Values estimated by a neural network for real and hypothetical materials (not calculations).

Q: What does ML-r²SCAN give for Hf3 Pd2 Y1 (No. 26)?
A: The predicted SOC-corrected band gap is 0.00 eV.

Q: What does ML-HSE06 give for Au1 Bi2 Zn1 (No. 166)?
A: The predicted SOC-corrected band gap is 0.00 eV.

Q: What does ML-r²SCAN give for Co8 Sc3 Zn1 (No. 31)?
A: The predicted SOC-corrected band gap is 0.00 eV.

Q: What does ML-r²SCAN give for Ag1 Ga1 Sc1 Y1 (No. 99)?
A: The predicted SOC-corrected band gap is 0.00 eV.

Q: What does ML-r²SCAN give for Au5 Co1 Si6 (No. 71)?
A: The predicted SOC-corrected band gap is 0.00 eV.

Task: estimate the ML-HSE06 result for Cs4 H5 I5 O5 Tl6 (No. 2).
Answer: predicted SOC-corrected band gap 2.86 eV

Q: What does ML-HSE06 give for Cd1 P1 Si1 (No. 8)?
A: The predicted SOC-corrected band gap is 0.49 eV.

Task: estimate the ML-r²SCAN result for Ca1 La2 Ni3 Pt3 (No. 212).
Answer: predicted SOC-corrected band gap 0.00 eV